Estimates for ideal, clean interfaces

orthorhombic CoB(001)/orthorhombic Ti6Ge5(010) stack by estimated r2SCAN+rVV10 → work of separation (WoS) 3.48 J/m²
Pnnm Pd2B(101) on P63/mmc Hf(0001) by estimated r2SCAN+rVV10 → work of separation (WoS) 4.39 J/m²
tetragonal Ti5Si4(100)/orthorhombic Nb2B3(010) stack by estimated r2SCAN+rVV10 → work of separation (WoS) 3.98 J/m²
Cmcm TiSi2(010) on Fm-3m NaBr(110) by estimated r2SCAN+rVV10 (remark: this method failed a lab check: work of separation) → work of separation (WoS) 0.71 J/m²
tetragonal Ta2Si(101)/rhombohedral LiRhO2(10-14) stack by estimated r2SCAN+rVV10 (remark: this method failed a lab check: work of separation) → work of separation (WoS) 3.48 J/m²
hexagonal WN(0001)/WC-type ZrTe(10-11) stack by estimated r2SCAN+rVV10 → work of separation (WoS) 4.06 J/m²
full-Heusler Co2FeAl(110)/face-centered cubic Rh(100) stack by estimated r2SCAN+rVV10 → work of separation (WoS) 4.89 J/m²
rhombohedral Ni3S2(10-11)/orthorhombic SrSn(111) stack by estimated r2SCAN+rVV10 → work of separation (WoS) 1.22 J/m²
cubic LaPt2(111)/orthorhombic AlInN2(010) [wurtzite (10-10)] stack by estimated r2SCAN+rVV10 (remark: this method failed a lab check: work of separation) → work of separation (WoS) 2.93 J/m²
cubic ZrRu(100)/fcc Cu(111) stack by estimated r2SCAN+rVV10 → work of separation (WoS) 3.51 J/m²
Be(0001) on HfSiO4(100) (zircon structure) by estimated r2SCAN+rVV10 (remark: this method failed a lab check: a work of adhesion's change between two substrates) → interfacial cleavage energy 0.73 J/m²
monoclinic TaSb2(10-1)/monoclinic NbTe2(20-1) stack by estimated r2SCAN+rVV10 → work of separation (WoS) 0.52 J/m²